We used a machine-learned model to estimate what the named method would give for every value below; these are not calculations or measurements. Some random noise has been added.

In ML-DFT-HSE06, the Eb (neutral defects, isolated defects minus complex) associated with a molybdenum interstitial defect next to a zinc interstitial defect (Mo_{i}–Zn_{i}) in zinc-blende GaSb is 0.50 eV.
With ML-r2SCAN+rVV10, the relaxed work of separation (cost per unit area of detaching the film, with the impurity on the more favourable face) for the Al3Sc (111)/B-terminated aluminium diboride-structured HfB2 (0001) stack with 4.5 atoms/nm² of Cr between the layers (remark: this method has passed no lab check, and failed one on pairs that react) is 3.6 J m⁻².
The ML-DFT-HSE06 result for the binding energy E_b (positive if bound) for neutral defects of an arsenic–molybdenum defect pair (As_Ge–Mo_Ge) in diamond-cubic Ge (Fd-3m) is 1.39 eV.
Q: What is the ML-DFT-HSE06 trapping energy (energy released when the neutral cluster binds one more neutral interstitial) for an interstitial Cl atom trapped by a complex of one vacancy and two Te on adjoining lattice sites in Ge (germanium)? A: 2.5 eV.
The ML-DFT-r2SCAN result for the segregation energy of Te substituting for Si at the interface of YGe on Si (111) (remark: an idealized interface) is -1.6 eV.
Question: For Sn (100) deposited over 11.7 atoms/nm² of S on ruthenium diboride-structured OsB2 (210) (remark: this method has passed no lab check, and failed one on pairs that react), what is the interfacial work of separation (both surfaces relaxed, impurity retained by the one that binds it more strongly) in ML-r2SCAN+rVV10? Answer: 0.7 J m⁻².
Entry for P(O)-Li(i) in fluorite ceria: ML-DFT-HSE06 binding energy of the complex for neutral pair from neutral constituents (positive means attraction) = about 2.7 eV.
This section concerns a film of Pb (001) on caesium chloride-structured RuSi (110) with Mg at a dose of 1.1e15 cm^-2 at the interface (remark: not checked against measurements), whose interfacial work of separation in ML-DFT-r2SCAN is 1.1 J m⁻².
The table lists the ML-DFT-r2SCAN segregation energy (minimum dopant energy over interface sites minus its energy within the semiconductor) for one Ru atom in an interstitial position at the interface of Si (111) with an overlayer of ZrGe (remark: an idealized interface) as -2.5 eV.
For Hf_Zn–C_S in zinc-blende ZnS, ML-DFT-HSE06 gives the association energy (neutral defects, energy released on pairing) as 4.68 eV.
Within ML-DFT-HSE06, the incremental binding energy (separate cluster and interstitial minus the combined complex, all neutral) for the defect in diamond cubic Si (Fd-3m) made by adding an extra Ni atom between lattice sites to a monovacancy with four Ga substituted in its first shell comes to 1.4 eV.
For reference, the ML-DFT-HSE06 binding energy (positive if they attract) (between neutral defects) for the Tiᵢ–Te_O complex in rutile titanium dioxide is -1.2 eV.
Within ML-DFT-HSE06, the binding energy for neutral pair from neutral constituents (positive = bound) for Sc substituting for Si paired with Al substituting for Ge in zincblende SiGe (F-43m, an ordered alloy) comes to about 0.47 eV.
